We used a machine-learned model to estimate what the named method would give for every value below; these are not calculations or measurements. Some random noise has been added.

In the ML-r2SCAN description of one Mn atom in an interstitial position at the Si(111) face beneath a layer of V3Sn (relaxed from COD 1540204) (remark: an idealized interface), the best-site segregation energy (interface minus semiconductor interior) is about -1.9 eV.
The dopant segregation energy (positive if the dopant prefers the semiconductor interior to every interface site) that ML-r2SCAN assigns to As on a host lattice site at the interface of Ge(001) with an overlayer of Au (remark: an idealized interface) is about -1.00 eV.
Based on ML-r2SCAN, the segregation energy per dopant atom for Ni2Ga3 on Si(110) with interstitial Ta at the interface (remark: an idealized interface) is estimated at about -2.2 eV.
In ML-r2SCAN, the interfacial dopant segregation energy associated with substitutional Bi on the Si site at the Si(111) face beneath a layer of Nb3Ir (relaxed from COD 4124664) (remark: an idealized interface) is about -1.0 eV.
Method: ML-r2SCAN; property: best-site segregation energy; structure: an interface between HfN and Si(001) containing a single Al atom replacing Si (remark: an idealized interface); value: -1.2 eV.
In the ML-r2SCAN description of the Zn (hcp)/Si(110) interface with an interstitial Na atom (remark: an idealized interface), the best-site segregation energy is -1.36 eV.
The interface segregation energy (lowest-energy interface site minus semiconductor bulk site) obtained with ML-r2SCAN for Bi occupying one Si site at the junction of Au and SiGe(001) (remark: an idealized interface) is -1.1 eV.
Applied to Be substituting for Si sitting between the YPd3 (relaxed from COD 1522384) film and the Si(001) surface (remark: an idealized interface), ML-r2SCAN gives the interfacial dopant segregation energy as about -1.7 eV.
Applied to substitutional N on the Si site at the interface of PdSi (MnP type) on Si(110) (remark: an idealized interface), ML-r2SCAN gives the interface segregation energy (lowest-energy interface site minus semiconductor bulk site) as -2.2 eV.
